| crystal | space group | method | result |
|---|---|---|---|
| NSe | P212121 | ML-r²SCAN+rVV10 | hole mass (along c) 3.0 m_e |
| Fe4LuTi8 | I4/mmm, no. 139 | ML-r²SCAN | elastic constant (C44) 48.5 GPa |
| SrTa2BiBO9 | P21/c | ML-r²SCAN shifted to the HSE06 gap+SOC | onset of direct absorption at 10 per μm 4.50 eV |
| Pd6SnZr | Fm-3m, no. 225 | ML-r²SCAN | volume 16.1 Å³ per atom |
| Hf3PtRu2 | P4/mmm, no. 123 | ML-r²SCAN | states at the Fermi level 0.559 per eV per atom |
| GeNb2O7 | C2 | ML-r²SCAN+rVV10 | elastic constant (C11) 260 GPa |
| FGaO | P1, no. 1 | ML-HSE | estimated least direct gap 4.68 eV |
| Fm-3m LiCl(100) on P42/m PdS(001) | - | ML-r²SCAN+rVV10 | shortest distance across 2.44 Å |
| Ca2ZnCoO2Se2 | P3m1 | ML-r²SCAN | widest phonon gap 91 cm-1 |
| Cs3Fe4NiO10Pa | P-3m1, no. 164 | ML-r²SCAN+SOC | conduction spin splitting 0.0 meV |
| AlCu3Ga3Pd | R3, no. 146 | ML-r²SCAN | elastic constant (C11) 200 GPa |
| Ca3O9Te2 | P63/mmc, no. 194 | ML-r²SCAN+SOC | conduction spin splitting coefficient α 0.0000 eV Å |
| Ca2GaIr2Zn3 | Cm, no. 8 | ML-r²SCAN | universal anisotropy index 1.58 |
| Cl4MgTl2 | P42/nnm, no. 134 | ML-r²SCAN+rVV10 | estimated least direct gap 3.81 eV |
| Y2SnTe4 | C2/m | ML-r²SCAN+rVV10 | volume 35.0 Å³ per atom |
| As4Rh6Yb | P-6m2, no. 187 | ML-r²SCAN | unscreened plasma energy of free electrons 2.45 eV |